Estimates from a network trained on simulations for possibly hypothetical materials:

interface of In0.3125Ga0.6875As0.75Sb0.25 with In0.625Al0.3125Ga0.0625As0.6875P0.3125 on InP(110) | ML-HSE06 + SOC (remark: this method failed a lab check) | valence-band edge of In0.3125Ga0.6875As0.75Sb0.25 above that of In0.625Al0.3125Ga0.0625As0.6875P0.3125 0.55 eV
interface of Ga0.6875In0.3125Sb with AlAs on Ge(110) | ML-HSE06 + SOC (remark: this method failed a lab check) | valence-band edge of In0.3125Ga0.6875Sb above that of AlAs 1.91 eV
interface of CdTe with Mg0.25Cd0.75Te on CdTe(110) | ML-HSE06 + SOC (remark: this method failed a lab check) | valence-band edge of CdTe above that of Cd0.75Mg0.25Te 0.16 eV
interface of Ge0.15625Si0.84375 with GaSb on GaSb(001) | ML-HSE06 + SOC (remark: this method failed a lab check) | valence-band edge of Si0.84375Ge0.15625 above that of GaSb -0.18 eV
interface of Hg0.375Cd0.625S0.6875Te0.3125 with Ga0.4375In0.5625As on GaAs(001) | ML-HSE06 + SOC (remark: this method failed a lab check) | valence-band edge of Hg0.375Cd0.625S0.6875Te0.3125 above that of In0.5625Ga0.4375As -0.30 eV
InN/In0.1875Ga0.8125N on AlN(0001) | ML-HSE06 + SOC (remark: this method failed a lab check) | valence-band edge of InN above that of In0.1875Ga0.8125N 0.61 eV
interface of MgS with In0.6875Al0.3125As0.4375P0.5625 on AlAs0.75P0.25(001) | ML-HSE06 + SOC (remark: this method failed a lab check) | valence-band edge of MgS above that of In0.6875Al0.3125As0.4375P0.5625 -2.31 eV
interface of GaSb0.6875As0.3125 with In0.25Al0.125Ga0.625As on InP(001) | ML-HSE06 + SOC (remark: this method failed a lab check) | valence-band edge of GaAs0.3125Sb0.6875 above that of In0.25Al0.125Ga0.625As 0.55 eV
interface of GaSb0.375As0.625 with Ga0.625In0.375P on In0.375Al0.625As(001) | ML-HSE06 + SOC (remark: this method failed a lab check) | valence-band edge of GaAs0.625Sb0.375 above that of In0.375Ga0.625P 0.60 eV
interface of ZnTe0.875S0.125 with GaSb0.125As0.875 on GaAs(001) | ML-HSE06 + SOC (remark: this method failed a lab check) | valence-band edge of ZnS0.125Te0.875 above that of GaAs0.875Sb0.125 -0.01 eV
interface of Cd0.375Zn0.625S with MgS on GaAs(001) | ML-HSE06 + SOC (remark: this method failed a lab check) | valence-band edge of Zn0.625Cd0.375S above that of MgS 1.05 eV
interface of Cd0.8125Zn0.1875Se with Cd0.1875Mg0.8125Se0.8125Te0.1875 on GaSb(001) | ML-HSE06 + SOC (remark: this method failed a lab check) | valence-band edge of Zn0.1875Cd0.8125Se above that of Cd0.1875Mg0.8125Se0.8125Te0.1875 0.25 eV
interface of AlSb0.5As0.5 with Mg0.5625Hg0.4375Se on In0.875Al0.125As(001) | ML-HSE06 + SOC (remark: this method failed a lab check) | valence-band edge of AlAs0.5Sb0.5 above that of Hg0.4375Mg0.5625Se 0.99 eV
interface of Cd0.75Zn0.25Se with Mg0.875Zn0.125Se on InP(001) | ML-HSE06 + SOC (remark: this method failed a lab check) | valence-band edge of Zn0.25Cd0.75Se above that of Zn0.125Mg0.875Se 0.78 eV
GaAs/Al0.1875Ga0.8125As0.75P0.25 on AlAs0.9375Sb0.0625(001) | ML-HSE06 + SOC (remark: this method failed a lab check) | valence-band edge of GaAs above that of Al0.1875Ga0.8125As0.75P0.25 0.16 eV
interface of In0.1875Al0.625Ga0.1875N with Ga0.1875Al0.8125N on GaN(0001) | ML-HSE06 + SOC (remark: this method failed a lab check) | valence-band edge of In0.1875Al0.625Ga0.1875N above that of Al0.8125Ga0.1875N 0.23 eV